Approximate values from a learned model for real and hypothetical materials

Calculations on SiO2/HfO2 (amorphous, oxide dipole layer with Ge/U = 50/50) with ML-DFT-r2SCAN (remark: a learned potential made the glass; this method failed a lab check; the HfO2 is largely crystalline) yield a threshold shift of -0.202 V. With ML-DFT-HSE06, we obtain for an O-on-P antisite in BO3PSr3 [P6_3/mmc] (remark: further charges may be stable) a transition level above valence band (0/-1) of 2.54 eV. Calculations on cubic Ir(111) on a chalcopyrite-type ZnSnSb2(110) substrate with ML-r²SCAN+rVV10 with HSE06 band edges (remark: this method failed a lab check) yield an electron barrier of 0.09 eV. With ML-r²SCAN on a learned potential's paths, we obtain for Pd vacancy migration in BPd2Ti [P4/mmm] (path: the easiest) a migration barrier of 1.12 eV. With ML-r²SCAN+rVV10, we obtain for a neutral missing Se atom in MgSe3Si [Cmcm] (Se-rich) a formation energy of 1.67 eV. With ML-r²SCAN+rVV10, we obtain for C7H5BrCl2O2 [P-1] a hole mass of 6.4 m_e. Calculations on VZn2 [P63/mmc] with ML-DFT-r2SCAN yield a formation energy of -0.10 eV per atom. Calculations on Bi4Ca3F20Zn [Cm] with ML-r²SCAN+U and HSE06 yield a static dielectric constant of 16.3.